Output of a DFT surrogate for real and hypothetical materials (not calculations)

## Hf6 N1 Ni2 [C2/m, #12]
ML-r2SCAN results
width of the photon-energy range with hyperbolic dispersion: 0.00 eV